Machine-learning estimates, not calculations

1. TaSi₂ (101̄0) [P6₄22] on top of Pr₂O₂S (011̄1) [P3̄m1]: ML-predicted r2SCAN+rVV10 (remark: this method failed a lab check: work of separation) work of separation 1.54 J/m²
2. Fm-3m Al(110) on P-3m1 Mg3Sb2(01-11): ML-predicted r2SCAN+rVV10 (remark: this method failed a lab check: work of separation) work of separation 0.7 J/m²
3. Mo₃Te₄ (101̄1) [R3̄] on top of Al (111) [Fm3̄m]: ML-predicted r2SCAN+rVV10 work of separation 0.95 J/m²
4. Mo (111) [Im3̄m] on top of Ag₂BaS₂ (0001) [P3̄m1]: ML-predicted r2SCAN+rVV10 (remark: this method failed a lab check: work of separation) work of separation 2.6 J/m²
5. Ca (111) [Fm3̄m] on top of BaAl₂O₄ (101̄0) [P6₃22]: ML-predicted r2SCAN+rVV10 (remark: this method failed a lab check: work of separation) work of separation 1.68 J/m²
6. Ti₅Si₃ (0001) [P6₃/mcm] on top of Rb₂SnCl₆ (111) [Fm3̄m]: ML-predicted r2SCAN+rVV10 (remark: this method failed a lab check: work of separation) work of separation 1.91 J/m²
7. FeCo (110) [Pm3̄m] on top of YGa₂ (101̄1) [P6/mmm]: ML-predicted r2SCAN+rVV10 work of separation 3.18 J/m²
8. Nb(110) on YB2(10−11) (aluminium diboride structure): ML-predicted r2SCAN+rVV10 (remark: this method has passed no lab check, and failed one on pairs that react) work of separation 3.16 J/m²